Estimated by a model fitted to DFT

crystal; symmetry; system; method; result
wurtzite BeO; P63mc; Mg on Be's site next to P on O's site; estimated DFT-HSE06; E_bind (energy cost of separating the pair) for (Mg_Be–P_O)³⁺ formed from Mg_Be⁰ + P_O³⁺ 1.46 eV
polar orthorhombic HfO₂; Pca2₁; defect pair of Cu at an interstitial site and C at an interstitial site (Cuᵢ–Cᵢ); surrogate DFT-HSE06; E_bind (energy cost of separating the pair) for (Cᵢ–Cuᵢ)⁵⁺ formed from Cᵢ⁴⁺ + Cuᵢ⁺ -0.13 eV
monoclinic O₂Zr; P2₁/c; defect pair of the O self-interstitial and Se at the O position (Oᵢ–Se_O); ML-estimated DFT-HSE06; E_bind (energy cost of separating the pair) for Fermi level at the host's own trapped hole's level 0.47 eV
beta-Ga2O3; C2/m; Cu on Ga's site next to Sn on Ga's site; surrogate DFT-HSE06; E_bind (energy cost of separating the pair) for Fermi level at the host's own trapped hole's level -0.21 eV
wurtzite AlN; P63mc; Te on N's site next to a vacancy of N; ML-predicted DFT-HSE06; E_bind (energy cost of separating the pair) for Fermi energy at the valence band edge -1.26 eV
zinc-blende CSi; -; defect pair of Bi at the Si position and B at the Si position (Bi_Si–B_Si); ML-DFT-HSE06; E_bind (energy cost of separating the pair) for (B_Si–Bi_Si)⁰ formed from B_Si⁻ + Bi_Si⁺ 0.69 eV
wurtzite GaN; P6₃mc; defect pair of F at an interstitial site and As at the N position (Fᵢ–As_N); ML-DFT-HSE06; E_bind (energy cost of separating the pair) for neutral pair from neutral constituents 0.71 eV
hexagonal La₂O₃; P3̄m1; defect pair of Na at an interstitial site and Li at an interstitial site (Naᵢ–Liᵢ); estimated DFT-HSE06; E_bind (energy cost of separating the pair) for neutral pair from neutral constituents 0.45 eV
rutile TiO2; P42/mnm; Ga on Ti's site next to Sc on Ti's site; surrogate DFT-HSE06; E_bind (energy cost of separating the pair) for Fermi energy at mid-gap -0.09 eV
C; Fd3̄m; defect pair of K at an interstitial site and a substitutional As dopant (Kᵢ–As_C); ML-DFT-HSE06; E_bind (energy cost of separating the pair) for (As_C–Kᵢ)⁺ formed from As_C⁰ + Kᵢ⁺ 0.22 eV
zinc-blende AsGa; -; defect pair of Li at an interstitial site and H at an interstitial site (Liᵢ–Hᵢ); ML-predicted DFT-HSE06; E_bind (energy cost of separating the pair) for Fermi energy at the valence band edge -0.23 eV
h-BN; P63/mmc; Sn on B's site next to Ti on B's site; ML-DFT-HSE06; E_bind (energy cost of separating the pair) for (Sn_B–Ti_B)⁰ formed from Sn_B⁰ + Ti_B⁰ 1.4 eV
wurtzite OZn; P6₃mc; defect pair of Cu at an interstitial site and Cu at the Zn position (Cuᵢ–Cu_Zn); ML-DFT-HSE06; E_bind (energy cost of separating the pair) for Fermi energy at the conduction band edge 1.12 eV
N₂OSi₂; Cmc2₁; defect pair of Cl at an interstitial site and Fe at the Si position (Clᵢ–Fe_Si); ML-DFT-HSE06; E_bind (energy cost of separating the pair) for (Fe_Si–Clᵢ)⁺ formed from Fe_Si⁰ + Clᵢ⁺ 0.84 eV
α-Al₂O₃; R3̄c; defect pair of Cu at an interstitial site and Ga at the O position (Cuᵢ–Ga_O); ML-DFT-HSE06; E_bind (energy cost of separating the pair) for neutral pair from neutral constituents 4.98 eV
diamond cubic Si; -; defect pair of Cu at an interstitial site and a substitutional Au dopant (Cuᵢ–Au_Si); ML-DFT-HSE06; E_bind (energy cost of separating the pair) for neutral pair from neutral constituents 1.22 eV
zinc-blende SiGe; F-43m; F on Si's site next to Sb on Si's site, an ordered alloy; ML-DFT-HSE06; E_bind (energy cost of separating the pair) for neutral pair from neutral constituents 1.24 eV
MgO; Fm-3m; Ca on Mg's site next to Se on O's site; ML-estimated DFT-HSE06; E_bind (energy cost of separating the pair) for (Ca_Mg–Se_O)²⁺ formed from Ca_Mg⁰ + Se_O²⁺ 0.2 eV
diamond-cubic Ge; -; defect pair of a substitutional Sb dopant and a substitutional Na dopant (Sb_Ge–Na_Ge); ML-predicted DFT-HSE06; E_bind (energy cost of separating the pair) for (Na_Ge–Sb_Ge)⁰ formed from Na_Ge⁻ + Sb_Ge⁺ 0.82 eV
GaInO₄Zn; P2/m; defect pair of Mg at the Ga position and Be at the Zn position (Mg_Ga–Be_Zn), an ordered alloy; estimated DFT-HSE06; E_bind (energy cost of separating the pair) for Fermi energy at the valence band edge 0.21 eV
beta-N₄Si₃; P6₃/m; defect pair of a vacant N site and Re at the Si position (Va_N–Re_Si); ML-estimated DFT-HSE06; E_bind (energy cost of separating the pair) for neutral pair from neutral constituents 3.09 eV
bixbyite In2O3; Ia-3; B on In's site next to Zr on In's site; ML-DFT-HSE06; E_bind (energy cost of separating the pair) for neutral pair from neutral constituents 0.19 eV
rutile GeO₂; P4₂/mnm; defect pair of Te at the O position and N at the O position (Te_O–N_O); estimated DFT-HSE06; E_bind (energy cost of separating the pair) for (N_O–Te_O)⁴⁺ formed from N_O⁰ + Te_O⁴⁺ 1.68 eV